Estimates for ideal, clean interfaces

Within surrogate r2SCAN+rVV10, Tb(10-10)/CrB4(101) is found to have a W_sep of 3.83 J m⁻². Ta(110)/Cu3Al(001) was studied in surrogate r2SCAN+rVV10, where its W_sep equals 3.88 J m⁻². ScSe(100)/CsO(011) was studied in surrogate r2SCAN+rVV10 (remark: this method failed a lab check: work of separation), where its W_sep equals 0.29 J m⁻². SmRh(110)/CoPt(001) was studied in surrogate r2SCAN+rVV10, where its W_sep equals 3.75 J m⁻². Nb5Te4(110)/VTc(111) was studied in surrogate r2SCAN+rVV10, where its W_sep equals 2.3 J m⁻². GdVO4(110)/Tl2O(0001) was studied in surrogate r2SCAN+rVV10, where its W_sep equals 0.31 J m⁻². Within surrogate r2SCAN+rVV10, PtCoO2(0001)/Ta3S2(010) is found to have a W_sep of 2.41 J m⁻². CoGe2(110)/LaCuO2(01-12) was studied in surrogate r2SCAN+rVV10 (remark: this method failed a lab check: work of separation), where its W_sep equals 1.42 J m⁻².